# Learned estimates of DFT results (not simulated directly)

## Sr2Pt2Sb in No. 15
ML-r²SCAN+rVV10 results
cohesive energy with spin-orbit coupling: 4.51 eV/atom

## Li2Mn3Ti3O12 in No. 15
ML-r²SCAN+U results
mean sound speed: 4.42 km/s